Predictions of a model fitted to DFT:

- CTa4Mn3 in Pmmm: ML-r2SCAN d ln M/d ln V 7.30
- Ra2CoF6 in I4/mmm, no. 139: ML-r2SCAN+U d ln M/d ln V 0.04
- FePd5Zn in P4/mmm, no. 123: ML-r2SCAN d ln M/d ln V 0.23
- La2Cu2O5 in Pnma, no. 62: ML-r2SCAN+U d ln M/d ln V 0.22
- Ba3Y2Zr2IrO12 in P-1, no. 2: ML-r2SCAN d ln M/d ln V 0.17
- LuMoSbO6 in C2/c: ML-r2SCAN+U d ln M/d ln V 0.15
- SrOsCl4 in C2/c: ML-r2SCAN+U d ln M/d ln V 0.20
- MgNiCoF6 in P-31c, no. 163: ML-r2SCAN+U d ln M/d ln V 0.01
- FeBiF4 in Cm, no. 8: ML-r2SCAN+U d ln M/d ln V 0.02
- Ni9Zn2Y in P4/mmm, no. 123: ML-r2SCAN d ln M/d ln V 1.01
- FeRu3Sn2 in P4/mmm, no. 123: ML-r2SCAN d ln M/d ln V 0.41
- Fe4AlGe2 in I-42m, no. 121: ML-r2SCAN d ln M/d ln V 0.88